Pt3Ta on amorphous SiO2 by ML-r2SCAN (remark: a learned potential made the glass; this method failed a lab check) -> effective workfunction Φ_eff 4.69 eV
a-ZrO2 with a crystalline W3ZrN4 overlayer by ML-r2SCAN (remark: a learned potential made the glass; this method failed a lab check) -> effective workfunction Φ_eff 4.24 eV
a-HfSiO4 with an AlTa overlayer, with 7 O/nm² at the interface by ML-r2SCAN (remark: a learned potential made the glass; this method failed a lab check) -> effective workfunction Φ_eff 4.03 eV
a-Al2O3 with an IrW overlayer by ML-r2SCAN (remark: a learned potential made the glass; this method failed a lab check) -> effective workfunction Φ_eff 4.47 eV